Machine-learning estimates (not calculations)

Calculations on monolayer MoSe2 on Rh(110) with ML-r2SCAN+rVV10 yield an unrelaxed interfacial cleavage energy of 1.6 J/m². Calculations on monolayer MoSSe (Se side down) on RhTe2 with ML-r2SCAN+rVV10 yield an unrelaxed interfacial cleavage energy of 0.3 J/m².